Machine-learning estimates, not calculations

[estimated r2SCAN] NiSi, La_Si bound to a nearest-neighbour Si vacancy, orthorhombic: migration barrier = 2.01 eV
[ML-predicted r2SCAN] β-Si3N4, +2 state of Pd_i: migration energy = 0.44 eV
[ML-estimated HSE06] wurtzite GaN, Zn(i) in charge state 0: rate-limiting migration barrier = 0.87 eV
[surrogate r2SCAN] HfO2 (space group Pca21), B migration by the vacancy mechanism, polar orthorhombic, on Hf's site, paired with a vacancy of Hf, charge -5: migration energy = 2.35 eV
[ML-estimated r2SCAN] HfSiO4, N on interstitial sites in the +1 charge state, zircon-type: kinetic barrier to long-range diffusion = 1.96 eV
[ML-r2SCAN] SnO (space group P4/nmm), In interstitial in charge state +3, tetragonal: migration energy = 0.82 eV
[estimated HSE06] ZnO (space group P63mc), Zn-site Zr with an adjacent Zn vacancy with charge 0, wurtzite: activation energy for migration = 1.54 eV
[ML-r2SCAN] WSe2, interstitially diffusing Cr in the +3 charge state, bulk 2H: long-range migration barrier = 1.3 eV